Crystal & Symmetry & Case & Functional & ω at 50% κph accumulation [cm-1] \\
\hline
Sr3CoBiO6 & R-3c, rhombohedral & calculated at 300 K & ML-r2SCAN+U & 53.8 \\
lanthanum disilicate & P21/c, monoclinic & calculated at 300 K & ML-r2SCAN meta-GGA & 51.7 \\
Ga3Se4 & C2/m & at 300 K & ML-r2SCAN+rVV10 & 42.6 \\
BaSrBiO4 & Cc, monoclinic & calculated at 300 K & ML-r2SCAN+U & 39.3 \\
Sr3CaPdO6 & R-3c, rhombohedral & calculated at 300 K & ML-r2SCAN meta-GGA & 73.7 \\
Rb3BaYZrSb4 & P1, triclinic & calculated at 300 K & ML-r2SCAN meta-GGA & 21.5 \\
Bi2Zr6O15 & Pc & at 300 K & ML-r2SCAN meta-GGA & 59.9 \\
strontium peroxide & R-3, rhombohedral & calculated at 300 K & ML-r2SCAN+rVV10 & 64.7 \\
SrBiPO5 & P-1, triclinic & calculated at 300 K & ML-r2SCAN meta-GGA & 40.9 \\
CaFe2C4O12 & C2 & at 300 K & ML-r2SCAN+U & 72.1 \\
Sr4MnFe4Sn3F28 & C2/c, monoclinic & calculated at 300 K & ML-r2SCAN+U & 38.5 \\
ZnInGaAs2S & Cm, monoclinic & calculated at 300 K & ML-r2SCAN meta-GGA & 39.0 \\